Predictions of a model fitted to DFT:

At the ML-r2SCAN level, K4Se5Te (I4/m, #87) shows a F_vib(50 K) of 18.7 meV/atom.
At the ML-r2SCAN+rVV10 level, the rubidium potassium mercury antimonide Rb2K2HgSb2 (R-3m, #166) shows a F_vib(50 K) of 11.4 meV/atom.
According to ML-r2SCAN, O7Si2SrZr (C2, #5) has a F_vib(50 K) of 83.8 meV/atom.
According to ML-r2SCAN+U, the barium strontium iron oxide Ba3SrFe2O9 (P6_3/mmc, #194) has a F_vib(50 K) of 56.0 meV/atom.
According to ML-r2SCAN+rVV10, CdP4SY4 (R3m, #160) has a F_vib(50 K) of 36.0 meV/atom.
According to ML-r2SCAN+rVV10, K2P2S6 (Immm) has a F_vib(50 K) of 43.5 meV/atom.
According to ML-r2SCAN, the radium copper arsenide RaCu2As2 (I4/mmm, #139) has a F_vib(50 K) of 20.2 meV/atom.
According to ML-r2SCAN, Cu4Ge3Hf9O28Ti (Cc, #9) has a F_vib(50 K) of 66.0 meV/atom.
At the ML-r2SCAN level, F2In2ORh2Sr2 (I4/mmm, #139) shows a F_vib(50 K) of 32.1 meV/atom.
According to ML-r2SCAN, NaLa2IrO6 (P21/c) has a F_vib(50 K) of 56.8 meV/atom.
According to ML-r2SCAN+U, Ge2Ni4O11SeSr (C2, #5) has a F_vib(50 K) of 67.7 meV/atom.
At the ML-r2SCAN level, BeAl2Se4 (I-4) shows a F_vib(50 K) of 44.4 meV/atom.
According to ML-r2SCAN, Cs2Zn2Be2Si3O11 (Imma) has a F_vib(50 K) of 84.2 meV/atom.
According to ML-r2SCAN, the strontium calcium fluoride Sr4CaF10 (I4/m, #87) has a F_vib(50 K) of 41.0 meV/atom.
According to ML-r2SCAN, SmPdP (P63/mmc) has a F_vib(50 K) of 28.8 meV/atom.
According to ML-r2SCAN, diantimony pentoxide (Sb2O5) (Pbam, #55) has a F_vib(50 K) of 75.4 meV/atom.
According to ML-r2SCAN, hafnium diphosphate (HfP2O7) (P-1, #2) has a F_vib(50 K) of 95.5 meV/atom.
According to ML-r2SCAN, lutetium mononitride (LuN) (P2_13, #198) has a F_vib(50 K) of 54.8 meV/atom.
At the ML-r2SCAN+rVV10 level, C2Cu2F2O6Sr (R-3m, #166) shows a F_vib(50 K) of 89.3 meV/atom.
According to ML-r2SCAN, IrAs3O9 (P-1) has a F_vib(50 K) of 79.3 meV/atom.
According to ML-r2SCAN, Ti5MnCr3Pb3S18 (Imma) has a F_vib(50 K) of 39.2 meV/atom.
According to ML-r2SCAN, AsRb3S3Te (Pnma, #62) has a F_vib(50 K) of 23.7 meV/atom.
At the ML-r2SCAN+rVV10 level, the strontium calcium thorium telluride SrCaThTe4 (P2/m, #10) shows a F_vib(50 K) of 17.8 meV/atom.
At the ML-r2SCAN+rVV10 level, As7B2P3Y8 (R3, #146) shows a F_vib(50 K) of 38.2 meV/atom.